Surrogate-model predictions

## HfW2 (100) on ZrB12 (100)
ML-estimated r2SCAN+rVV10 results
work per unit area to separate the interface into two free surfaces: 6.33 J/m^2

## Ru (10-11) on LiI (100)
ML-estimated r2SCAN+rVV10 results
remark: this method failed a lab check: work of separation
work per unit area to separate the interface into two free surfaces: 0.95 J/m^2

## CoAl2O4 (100) on Cu2CdSnS4 (001)
ML-estimated r2SCAN+rVV10 results
work per unit area to separate the interface into two free surfaces: 1.02 J/m^2

## Ti2GaN (0001) on Lu (10-11)
ML-estimated r2SCAN+rVV10 results
work per unit area to separate the interface into two free surfaces: 3.32 J/m^2

## NbRh3 (111) on VIr3 (111)
ML-estimated r2SCAN+rVV10 results
work per unit area to separate the interface into two free surfaces: 6.08 J/m^2

## NbPd3 (001) on Pd20Te7 (01-12)
ML-estimated r2SCAN+rVV10 results
work per unit area to separate the interface into two free surfaces: 3.82 J/m^2

## Nb2C (100) on MgSiN2 (120)
ML-estimated r2SCAN+rVV10 results
remark: this method failed a lab check: work of separation
work per unit area to separate the interface into two free surfaces: 3.66 J/m^2

## cubic TaN (100) on CaPtO3 (011)
ML-estimated r2SCAN+rVV10 results
remark: this method failed a lab check: work of separation
work per unit area to separate the interface into two free surfaces: 3.46 J/m^2

## Ni3N (0001) on BeO (0001)B
ML-estimated r2SCAN+rVV10 results
remark: this method failed a lab check: work of separation
work per unit area to separate the interface into two free surfaces: 1.69 J/m^2

## RhTe (10-10) on CrSb (10-10)
ML-estimated r2SCAN+rVV10 results
work per unit area to separate the interface into two free surfaces: 1.94 J/m^2

## CuZn (110)/WSi-terminated W5Si3 (110) interface
ML-estimated r2SCAN+rVV10 results
remark: this method has passed no lab check, and failed one on pairs that react
reversible work per unit area to separate the interface into two free surfaces: 3.6 J/m^2

## Pnma SrCO3(100) on R-3c InF3(01-12)
ML-estimated r2SCAN+rVV10 results
work per unit area to separate the interface into two free surfaces: 1.06 J/m^2

## cubic TaN (100) on TmTl (110)
ML-estimated r2SCAN+rVV10 results
work per unit area to separate the interface into two free surfaces: 2.11 J/m^2

## CoGa3 (111) on PbI2 (0001) [4H polytype]
ML-estimated r2SCAN+rVV10 results
remark: this method failed a lab check: work of separation
work per unit area to separate the interface into two free surfaces: 0.38 J/m^2

## LaRh2 (110) on YFeO3 (100)
ML-estimated r2SCAN+rVV10 results
remark: this method failed a lab check: work of separation
work per unit area to separate the interface into two free surfaces: 2.61 J/m^2

## Pt (111) on Pt2Ge (10-10)
ML-estimated r2SCAN+rVV10 results
work per unit area to separate the interface into two free surfaces: 3.4 J/m^2